Cmc21 Ag2GeS3(110) on P212121 BaSiO3(001) by ML-r2SCAN+rVV10 (remark: this method failed a lab check) => W_sep 0.69 J/m^2
Fm-3m ScS(100) on Cmcm NbB(001) by ML-r2SCAN+rVV10 (remark: this method failed a lab check) => W_sep 2.10 J/m^2
tetragonal ZrO₂(100) with a tetragonal AgAuF₄(100) overlayer, fit 2 by ML-r2SCAN+rVV10 (remark: this method failed a lab check) => W_sep 1.18 J/m^2
Pbcn MgNb2O6(100) on Fm-3m VH2(111) by ML-r2SCAN+rVV10 (remark: this method failed a lab check) => W_sep 0.86 J/m^2
tetragonal Cu₂CdGeSe₄(001) with an anti-ThCr2Si2-type La₂BiO₂(101) overlayer by ML-r2SCAN+rVV10 (remark: this method failed a lab check) => W_sep 0.97 J/m^2
perovskite KMgH₃(100) with a NaCl-type LiH(100) overlayer by ML-r2SCAN+rVV10 (remark: this method failed a lab check) => W_sep 0.32 J/m^2
R-3 MnTiO3(01-12) on P63/mmc MoTe2(0001) by ML-r2SCAN+rVV10 (remark: this method failed a lab check) => W_sep 0.47 J/m^2
Pnma PtSi(100) on Cmce Bi2TeO6(010) by ML-r2SCAN+rVV10 (remark: this method failed a lab check) => W_sep 2.69 J/m^2
hexagonal HfB₂(101̄1) with a sulvanite-type Cu₃TaTe₄(110) overlayer by ML-r2SCAN+rVV10 (remark: this method failed a lab check) => W_sep 1.38 J/m^2
hexagonal VB₂(101̄1) with a cubic ZrIr₃(100) overlayer by ML-r2SCAN+rVV10 (remark: this method failed a lab check) => W_sep 4.78 J/m^2
I-42d AgInS2(101) on R-3c NdAlO3(10-14) by ML-r2SCAN+rVV10 (remark: this method failed a lab check) => W_sep 0.93 J/m^2
Fddd TiSi2(111) on Fddd Ag2SO4(011), fit 2 by ML-r2SCAN+rVV10 (remark: this method failed a lab check) => W_sep 1.29 J/m^2
I4/mmm La2BiO2(101) on Pnma GdAlO3(001) by ML-r2SCAN+rVV10 (remark: this method failed a lab check) => W_sep 1.31 J/m^2
P4/mmm CuAu(001) on Fm-3m RbBr(100) by ML-r2SCAN+rVV10 (remark: this method failed a lab check) => W_sep 0.46 J/m^2
Cmcm KCuO2(010) on Im-3m Fe(110) by ML-r2SCAN+rVV10 (remark: this method failed a lab check) => W_sep 0.59 J/m^2
CrB-type TaB(010) with a cubic GeTe(100) overlayer, fit 3 by ML-r2SCAN+rVV10 (remark: this method failed a lab check) => W_sep 3.43 J/m^2
cubic CdF₂(111) with a hexagonal Mg(101̄1) overlayer by ML-r2SCAN+rVV10 (remark: this method failed a lab check) => W_sep 1.55 J/m^2
cubic Rb₂Te(110) with a tetragonal SnF₄(001) overlayer, fit 3 by ML-r2SCAN+rVV10 (remark: this method failed a lab check) => W_sep 0.58 J/m^2
A15 Nb₃Au(110) with a half-Heusler VFeSb(110) overlayer by ML-r2SCAN+rVV10 (remark: this method failed a lab check) => W_sep 4.22 J/m^2
Fm-3m Al(110) on Pn-3m Cu2O(110) by ML-r2SCAN+rVV10 (remark: this method failed a lab check) => W_sep 2.60 J/m^2
cubic NbN(100) with a rhombohedral RbDyO₂(101̄4) overlayer by ML-r2SCAN+rVV10 (remark: this method failed a lab check) => W_sep 0.98 J/m^2
cubic BN(110) with a cubic Laves phase YNi₂(110) overlayer by ML-r2SCAN+rVV10 (remark: this method failed a lab check) => W_sep 2.12 J/m^2
α-W(110) with a tetragonal TiH₂(101) overlayer, fit 2 by ML-r2SCAN+rVV10 (remark: this method failed a lab check) => W_sep 3.84 J/m^2
cubic Cu₃NbS₄(110) with a cubic YB₁₂(110) overlayer by ML-r2SCAN+rVV10 (remark: this method failed a lab check) => W_sep 1.59 J/m^2
orthorhombic Bi₂SiO₅(100) with a TiO₂(101) [I4₁/amd] overlayer by ML-r2SCAN+rVV10 (remark: this method failed a lab check) => W_sep 1.38 J/m^2
rhombohedral AgScO₂(011̄2) with a tetragonal Ca₄As₂O(001) overlayer by ML-r2SCAN+rVV10 (remark: this method failed a lab check) => W_sep 0.99 J/m^2
rhombohedral PdCoO₂(011̄2) with a cubic TmAu(110) overlayer by ML-r2SCAN+rVV10 (remark: this method failed a lab check) => W_sep 3.09 J/m^2
rhombohedral Al₂O₃(0001) with a tetragonal Cu₂CdSiTe₄(103) overlayer by ML-r2SCAN+rVV10 (remark: this method failed a lab check) => W_sep 0.68 J/m^2
β-BaO₂H₂(001) with a hexagonal LaSeF(0001) overlayer by ML-r2SCAN+rVV10 (remark: this method failed a lab check) => W_sep 1.08 J/m^2
antifluorite Ir₂P(111) with a hexagonal ScTe(101̄1) overlayer, fit 4 by ML-r2SCAN+rVV10 (remark: this method failed a lab check) => W_sep 2.77 J/m^2
tetragonal TeO₂(101) with a face-centered cubic Ag(110) overlayer by ML-r2SCAN+rVV10 (remark: this method failed a lab check) => W_sep 0.71 J/m^2
kesterite Cu₂ZnSnS₄(100) with a cubic SrCl₂(111) overlayer by ML-r2SCAN+rVV10 (remark: this method failed a lab check) => W_sep 0.24 J/m^2